Learned estimates of DFT results.

cubic CuCo2P4 (Fd-3m)
functional: ML-r2SCAN
N(EF): 0.440 per eV per atom

rhombohedral SrInZnGa (R3m)
functional: ML-r2SCAN
localised surface plasmon Q factor (−ε1/ε2) for 633 nm light: 0.13

monoclinic PaAlGaFe4O10 (Cc)
functional: ML-r2SCAN+U
ΔE to next VB (same spin): 0.019 eV

FeZrPaO6 (P-31c)
functional: ML-r2SCAN+U shifted to the HSE06 gap
real part of the refractive index at 589 nm with the electric field perpendicular to c: 2.28